Estimated by a model fitted to DFT

1. Ga(010) bonded to C-terminated tungsten carbide-type WC(0001): surrogate r2SCAN+rVV10 (remark: this method has passed no lab check, and failed one on pairs that react) work of separation W_sep 3.62 J m⁻²
2. hexagonal Tm(10-11) deposited on cubic MgPd(110): surrogate r2SCAN+rVV10 work of separation W_sep 2.55 J m⁻²
3. hexagonal NiAs(10-11) deposited on TiSi2(010) [Cmcm]: surrogate r2SCAN+rVV10 work of separation W_sep 3.38 J m⁻²
4. hexagonal V2AlC(0001) deposited on hexagonal Mn5Ge3(10-10): surrogate r2SCAN+rVV10 work of separation W_sep 4.07 J m⁻²
5. cubic CsH(110) deposited on cubic CuBr(110): surrogate r2SCAN+rVV10 work of separation W_sep 0.36 J m⁻²
6. Cmcm TaB(111) on F-43m CuI(110): surrogate r2SCAN+rVV10 (remark: this method failed a lab check: work of separation) work of separation W_sep 1.49 J m⁻²
7. cubic LuPd(110) deposited on hexagonal YCu5(10-10): surrogate r2SCAN+rVV10 work of separation W_sep 2.88 J m⁻²
8. α-Pt2Si(112) deposited on perovskite CaSnO3(001): surrogate r2SCAN+rVV10 (remark: this method failed a lab check: work of separation) work of separation W_sep 1.78 J m⁻²
9. P63/mmc V2AlC(0001) on C2/c BiVO4(11-1): surrogate r2SCAN+rVV10 (remark: this method failed a lab check: work of separation) work of separation W_sep 2.75 J m⁻²
10. L21 Co2FeAl(110) deposited on tetragonal TaAs(001): surrogate r2SCAN+rVV10 work of separation W_sep 4.6 J m⁻²
11. fcc Al(111) deposited on C40 TaGe2(0001): surrogate r2SCAN+rVV10 work of separation W_sep 2.84 J m⁻²
12. fcc Pb(111) deposited on cubic PdCu3(100): surrogate r2SCAN+rVV10 work of separation W_sep 2.29 J m⁻²
13. cubic ScPt(110) deposited on cubic ZrMo2(111): surrogate r2SCAN+rVV10 work of separation W_sep 3.68 J m⁻²
14. cubic CsAu(110) deposited on cubic Xe(100): surrogate r2SCAN+rVV10 work of separation W_sep 0.2 J m⁻²
15. cubic YPt3(110) deposited on bcc Ta(100): surrogate r2SCAN+rVV10 work of separation W_sep 5.51 J m⁻²
16. P63mc MoN(10-10) on Fm-3m YP(100): surrogate r2SCAN+rVV10 work of separation W_sep 1.63 J m⁻²